{"formula": "interface of CdS with MgSe (substrate: GaAs(110))", "xc": "ML-HSE06 + spin-orbit coupling", "remark": "this method failed a lab check", "E_v(CdS) - E_v(MgSe) [eV]": 0.21}
{"formula": "SrAg3Sb2", "sg": "C2/m", "case": "neutral Sr vacancy, Sr-rich", "xc": "ML-r2SCAN meta-GGA", "ΔE_f [eV]": 3.22}
{"formula": "K2Yb7Sc6Sn9", "sg": "No. 2", "xc": "ML-r2SCAN meta-GGA", "bulk modulus K [GPa]": 41.9}
{"formula": "interface of GaAs0.25Sb0.75 with Al0.625Ga0.375As0.375Sb0.625 (substrate: InP(001))", "xc": "ML-HSE06 + spin-orbit coupling", "remark": "this method failed a lab check", "E_v(GaAs0.25Sb0.75) - E_v(Al0.625Ga0.375As0.375Sb0.625) [eV]": 0.39}
{"formula": "ordered ZnI2.5Cl0.5", "sg": "No. 5", "xc": "ML-r2SCANh", "ε_∞": 3.88}
{"formula": "Pd12InGe3", "sg": "No. 123", "xc": "ML-r2SCAN meta-GGA", "estimated band-gap energy [eV]": 0.00}
{"formula": "C30H32N2O8", "sg": "No. 2", "xc": "ML-r2SCAN+rVV10", "ΔH_f [eV atom⁻¹]": -0.26}
{"formula": "amorphous Zr0.33Al0.32La0.26Sc0.09Ox", "xc": "ML-r2SCAN+rVV10", "remark": "a learned potential made the glass", "ρ [g cm⁻³]": 4.99}
{"formula": "RhSF", "sg": "No. 156", "xc": "ML-r2SCAN+rVV10", "remark": "without LO-TO splitting", "top zone-centre optical mode [cm⁻¹]": 441}
{"formula": "SrNi9", "sg": "P-3", "xc": "ML-r2SCAN meta-GGA", "shear modulus [GPa]": 57}
{"formula": "trigonal La2O3(0001) on trigonal Nd2O2Se(01-11)", "xc": "ML-r2SCAN+rVV10 with HSE06 band edges", "remark": "4f levels left out", "E_v(La2O3) - E_v(Nd2O2Se) [eV]": -1.74}
{"formula": "interface of GaAs0.375Sb0.625 with Hg0.375Cd0.625S (substrate: GaAs(001))", "xc": "ML-HSE06 + spin-orbit coupling", "remark": "this method failed a lab check", "E_c(Hg0.375Cd0.625S) - E_c(GaAs0.375Sb0.625) [eV]": -1.01}
{"formula": "Gd2SiO5", "sg": "C2/c", "xc": "ML-r2SCAN meta-GGA", "hole effective mass m_p* [m_e]": 5.2}
{"formula": "Sc5SnRh4", "sg": "P63/mmc", "xc": "ML-r2SCAN meta-GGA", "plasma frequency ω_p [eV]": 3.44}
{"formula": "YIr6B4", "sg": "No. 191", "xc": "ML-r2SCAN meta-GGA", "shear modulus [GPa]": 127}
{"formula": "AgCuInGaS4", "sg": "P21/c", "case": "neutral S vacancy, S-rich", "xc": "ML-HSE06 hybrid DFT", "ΔE_f [eV]": 2.26}